At the ML-r2SCAN meta-GGA level, GaNO3S in P-1 (at 300 K) shows a lattice thermal conductivity (c) of 4 W/(m K).